Surrogate-model predictions

ML-predicted HSE06 gives a single P atom replacing Ti immediately neighbouring the Ga_Ti substitutional defect in rutile (TiO2) a complex binding energy, Ga_Ti(-1) + P_Ti(+1) → Ga_Ti–P_Ti(0) of 0.2 eV.
ML-HSE06 gives the As_N-Sn_Al complex in wurtzite AlN (P63mc) an association energy for As_N(+3) + Sn_Al(+1) → As_N–Sn_Al(+4) of -1.23 eV.